| Formula | Functional | Remark | Mean coordination number |
|---|---|---|---|
| amorphous Si48Te26S26 (at.%) | ML-r2SCAN+rVV10 | a learned potential made the glass | 2.9 |
| amorphous B8H8N84 (density 3.199 g/cm³) | ML-r2SCAN+rVV10 | a learned potential made the glass; the potential biases the coordination | 3.7 |
| amorphous Nb42Ga36Sb11Se11 (at.%) | ML-r2SCAN+rVV10 | a learned potential made the glass | 9.4 |
| amorphous Hf38In24Te23Se15 (at.%) | ML-r2SCAN+rVV10 | a learned potential made the glass | 7.1 |
| amorphous B40Si60 at 2.179 g/cm³ | ML-r2SCAN+rVV10 | a learned potential made the glass; the potential biases the coordination | 4.6 |
| amorphous Ga6Ge10Se84 (at.%) | ML-r2SCAN+rVV10 | a learned potential made the glass | 2.3 |
| amorphous Fe56Li12B32 (at.%) | ML-DFT-r2SCAN | a learned potential made the glass | 11.5 |
| amorphous Ge21Si11Te68 | ML-r2SCAN+rVV10 | a learned potential made the glass | 2.7 |
| amorphous Co70B21Ta9 | ML-DFT-r2SCAN | a learned potential made the glass | 12.1 |
| amorphous Fe85Nb3B12 (at.%) | ML-DFT-r2SCAN | a learned potential made the glass | 12.4 |
| amorphous In15Zn8Te17S60 (at.%) | ML-r2SCAN+rVV10 | a learned potential made the glass | 3.0 |
| amorphous Fe6Se11S83 (at.%) | ML-r2SCAN+rVV10 | a learned potential made the glass | 2.3 |
| amorphous Ag24Sb26Se50 (at.%) | ML-r2SCAN+rVV10 | a learned potential made the glass | 3.8 |
| amorphous C53Si47 (density 2.315 g/cm³) | ML-r2SCAN+rVV10 | a learned potential made the glass; the potential biases the coordination | 3.8 |
| amorphous Ge20Sb8Te72 (at.%) | ML-r2SCAN+rVV10 | a learned potential made the glass | 2.6 |
| amorphous Ta18As17Se65 (at.%) | ML-r2SCAN+rVV10 | a learned potential made the glass | 3.4 |
| amorphous Ga28Ge47Te25 (at.%) | ML-r2SCAN+rVV10 | a learned potential made the glass | 3.8 |
| amorphous Sb21Ta9Se70 | ML-r2SCAN+rVV10 | a learned potential made the glass | 2.9 |
| amorphous H8Si92 (density 2.303 g/cm³) | ML-r2SCAN+rVV10 | a learned potential made the glass; the potential biases the coordination | 4.0 |
| amorphous Mg19C52N25H4 (at.%, density 2.088 g/cm³) | ML-r2SCAN+rVV10 | a learned potential made the glass; the potential biases the coordination | 3.5 |
| amorphous Ni69Zr16N15 (at.%) | ML-DFT-r2SCAN | a learned potential made the glass | 10.9 |
| amorphous La52Ge19Se29 (at.%) | ML-r2SCAN+rVV10 | a learned potential made the glass | 7.6 |
| amorphous As40P9Te51 (at.%) | ML-r2SCAN+rVV10 | a learned potential made the glass | 2.5 |
| amorphous Si10Te43S47 (at.%) | ML-r2SCAN+rVV10 | a learned potential made the glass | 2.3 |
| amorphous Ni68Pd32 (at.%) | ML-DFT-r2SCAN | a learned potential made the glass | 12.1 |
| amorphous Ta9Si74C11H6 (at.%, density 2.348 g/cm³) | ML-r2SCAN+rVV10 | a learned potential made the glass; the potential biases the coordination | 4.1 |
| amorphous As34Se35S31 (at.%) | ML-r2SCAN+rVV10 | a learned potential made the glass | 2.3 |
| amorphous Ge33Sb10Te15Se42 (at.%) | ML-r2SCAN+rVV10 | a learned potential made the glass | 2.8 |
| amorphous Si71O12H17 (at.%, density 2.196 g/cm³) | ML-r2SCAN+rVV10 | a learned potential made the glass; the potential biases the coordination | 3.7 |
| amorphous Fe65B29Cr6 | ML-DFT-r2SCAN | a learned potential made the glass | 12.0 |
| amorphous Ta57C21O6H16 (at.%, density 2.481 g/cm³) | ML-r2SCAN+rVV10 | a learned potential made the glass; the potential biases the coordination | 6.5 |
| amorphous Ni37Si31H32 (at.%, density 2.355 g/cm³) | ML-r2SCAN+rVV10 | a learned potential made the glass; the potential biases the coordination | 5.8 |